# Output of a DFT surrogate for possibly hypothetical materials (not simulated directly)

When N incorporated on the S sublattice in CaDy$_{2}$Ag$_{2}$S$_{5}$ [Cm] is calculated with ML-HSE06 (remark: further charges may be stable; 4f levels left out), the transition level above valence band (+1/0) is 0.01 eV. We ran ML-HSE06 on C incorporated on the O sublattice in K$_{2}$Li$_{14}$Pb$_{3}$O$_{14}$ [Immm] (remark: further charges may be stable) and found that its transition level above valence band (+1/0) is 2.61 eV. When interstitial H in KIn$_{2}$PS$_{2}$ [I-4m2] is calculated with ML-r2SCAN+rVV10 with HSE06 band edges (remark: further charges may be stable), the transition level above valence band (+1/0) is 1.74 eV. We ran ML-r2SCAN+rVV10 with HSE06 band edges on Br incorporated on the Se sublattice in BaSe [Fm-3m] (remark: further charges may be stable) and found that its transition level above valence band (+1/0) is 2.76 eV. When a Se vacancy defect in SrLaAuSe$_{3}$ [Cmcm] is calculated with ML-DD-RSH-CAM (remark: further charges may be stable), the transition level above valence band (+1/0) is 0.87 eV. We ran ML-DD-RSH-CAM on Br incorporated on the Se sublattice in Ge$_{2}$TeSe [P-1] (remark: further charges may be stable) and found that its transition level above valence band (+1/0) is 0.65 eV. We ran ML-DD-RSH-CAM on Sc incorporated on the S sublattice in Cd$_{4}$TeS$_{3}$ [I-42m] (remark: further charges may be stable) and found that its transition level above valence band (+1/0) is 1.83 eV. When Sn on the Ge site in Mg$_{2}$SnGeAs$_{4}$ [I-4] is calculated with ML-HSE06 (remark: further charges may be stable), the transition level above valence band (+1/0) is 0.01 eV. When interstitial Li in Hg$_{2}$GeO$_{4}$ [Fddd] is calculated with ML-HSE06 (remark: further charges may be stable), the transition level above valence band (+1/0) is 2.31 eV. We ran ML-r2SCAN with HSE06 band edges on Sb incorporated on the Sn sublattice in ZnSnF$_{6}$ [R-3] (remark: further charges may be stable) and found that its transition level above valence band (+1/0) is 5.10 eV. When an O vacancy defect in C$_{15}$H$_{18}$N$_{2}$O$_{2}$Se [Cm] is calculated with ML-r2SCAN+rVV10 with HSE06 band edges (remark: further charges may be stable), the transition level above valence band (+1/0) is 0.29 eV. We ran ML-HSE06 on interstitial Ag in AgBaAs [P-6m2] (remark: further charges may be stable) and found that its transition level above valence band (+1/0) is 0.39 eV.